A fitted model's guesses for real and hypothetical materials (not simulated directly)

ML-r2SCAN+rVV10 run on La2Y2GaGeSe2 (space group #10) finished: imaginary part of the dielectric constant due to interband transitions at 2 eV = 8.4